According to ML-r2SCAN meta-GGA, SrBi₂F₈ (space group #173) has an electron effective mass of 2.0 m_0. According to ML-r2SCAN+rVV10, Rb₆O(AsO₄)Cl (space group #216) has an electron effective mass of 0.5 m_0.